Surrogate-model predictions

According to estimated r²SCAN+rVV10, cubic LuPd (111)/hexagonal hafnium (10-10) has a work of separation of 3.13 J/m^2.